Estimates, from a fitted model

# ML-estimated refractive index
Rb0.1K0.9CuF3 is 1.60
O20 Pd3 Rb1 Se6 Tl1 is 1.96
MgB2F8 is 1.31
SrGa4Se7 is 2.53
Ca1 O7 Pd2 Zr1 is 2.64
Ag2 O12 S3 Sn2 is 1.75
KCuNbH2O5 is 1.87
Bi2 Li2 Na2 O5 is 2.07